Estimates, from a fitted model

For each compound: ML-estimated band gap [electron-volts]; ML-estimated θ_D [kelvins]; ML-estimated enthalpy of formation [eV/atom]; ML-estimated thermal conductivity [W/mK]; ML-estimated average atomic volume [Å³]
BaCa1.6Sr0.4Sb2 | 1.46 203 -1.19 1.59 37.9
In0.01V0.99Br2 | 3.10 175 -1.24 2.13 25.6
Sm9Ga3SiS20 | 2.69 293 -1.89 1.07 22.0
BaI1.5Br0.5 | 5.38 148 -2.25 0.74 39.7
SbCs3Te3 | 1.77 105 -0.95 0.489 47.7
Ba2As0.4Bi1.6Se5 | 0.96 187 -1.19 0.479 30.7
ZnHg0.04Te0.96 | 2.10 219 -0.58 5.5 28.3
Cd0.28Mg0.72Te | 2.75 181 -0.90 2.33 33.0
GaLiK2F6 | 9.33 412 -3.16 3.12 12.69
SrH2O2 | 6.17 337 -2.01 8.1 11.96
Lu0.6Er0.4NbO4 | 4.74 412 -3.41 2.55 12.10
CsH3C2S3 | 3.91 170 -0.27 1.24 19.27
Cu2SnS2Se | 1.03 260 -0.39 1.89 21.1
Cs0.04K0.96GaO2 [Pna2_1, orthorhombic] | 4.86 379 -2.18 4.22 15.49
PdNa2O3 | 1.50 442 -1.25 5.2 11.07
CdK2Br4 | 4.26 143 -1.66 0.76 33.9
Bi5Ag4TlMn2S12 | 0.93 191 -0.41 0.428 22.7
Ca2ClN | 3.05 437 -1.81 4.79 19.09
CaSiGa2S6 | 3.58 309 -1.24 1.19 21.4
Sr2TiW0.8Mo0.2O6 | 0.66 481 -3.04 3.31 12.24
In8Se5.95Te9.05 | 1.09 163 -0.39 0.73 30.9
Hg3Se2FI | 2.17 118 -0.58 0.322 26.8
MnSrH9 | 2.68 434 -0.16 2.17 9.01
Ba2As1.73Sc0.27Se5 | 1.47 190 -1.27 0.52 29.3